film of trigonal SrMg$_2$N$_2$(0001) on trigonal SiO$_2$(10$\bar{1}$0); ML-r2SCAN+rVV10 with HSE06 band edges; valence band lineup (film measured from the substrate) 3.31 eV
film of orthorhombic SrV$_2$O$_6$(100) on rhombohedral Al$_2$O$_3$(0001); ML-r2SCAN+rVV10 with HSE06 band edges; valence band lineup (film measured from the substrate) -2.36 eV
film of orthorhombic InVO$_4$(011) on GaSe(0001) (P$\bar{6}$m2); ML-r2SCAN+rVV10 with HSE06 band edges; valence band lineup (film measured from the substrate) -3.34 eV
film of rhombohedral MgAl$_2$Se$_4$(0001) on rhombohedral GaBO$_3$(10$\bar{1}$4); ML-r2SCAN+rVV10 with HSE06 band edges; valence band lineup (film measured from the substrate) 3.86 eV
Pna21 ZnSiN2(010) on P-3m1 CaZn2P2(10-11); ML-r2SCAN+rVV10 with HSE06 band edges; valence band lineup (film measured from the substrate) -2.06 eV
film of cubic CdF$_2$(110) on tetragonal SnO(001); ML-r2SCAN+rVV10 with HSE06 band edges; valence band lineup (film measured from the substrate) -4.19 eV
Fd-3m Ge(110) on Pm-3m BaSnO3(100), fit 2; ML-r2SCAN+rVV10 with HSE06 band edges; valence band lineup (film measured from the substrate) 2.85 eV
film of trigonal MgCl$_2$(0001) on orthorhombic PdS$_2$(001); ML-r2SCAN+rVV10 with HSE06 band edges; valence band lineup (film measured from the substrate) -3.77 eV
film of cubic BaO(100) on tetragonal Ba$_2$CaWO$_6$(112), coincidence cell 3; ML-r2SCAN+rVV10 with HSE06 band edges; valence band lineup (film measured from the substrate) 1.58 eV
film of orthorhombic Sr$_2$Sn(001) on cubic Cu$_3$TaS$_4$(100); ML-r2SCAN+rVV10 with HSE06 band edges; valence band lineup (film measured from the substrate) 2.39 eV
film of hexagonal WS$_2$(0001) on orthorhombic ZnSb(001); ML-r2SCAN+rVV10 with HSE06 band edges; valence band lineup (film measured from the substrate) -0.77 eV
film of cubic Bi$_{12}$GeO$_{20}$(110) on tetragonal CuGaS$_2$(101); ML-r2SCAN+rVV10 with HSE06 band edges; valence band lineup (film measured from the substrate) -1.45 eV
film of trigonal CaMg$_2$N$_2$(0001) on orthorhombic LiC(011); ML-r2SCAN+rVV10 with HSE06 band edges; valence band lineup (film measured from the substrate) 2.72 eV
P-4m2 Ga2AsP(100) [zincblende (110)] on I41/amd YVO4(100); ML-r2SCAN+rVV10 with HSE06 band edges; valence band lineup (film measured from the substrate) 3.73 eV
film of trigonal CaMg$_2$Sb$_2$(0001) on rhombohedral Ba$_3$Nb$_2$O$_8$(0001); ML-r2SCAN+rVV10 with HSE06 band edges; valence band lineup (film measured from the substrate) 4.69 eV
film of tetragonal Pr$_2$O$_2$Te(101) on trigonal SiO$_2$(10$\bar{1}$0); ML-r2SCAN+rVV10 with HSE06 band edges (remark: 4f levels left out); valence band lineup (film measured from the substrate) 3.88 eV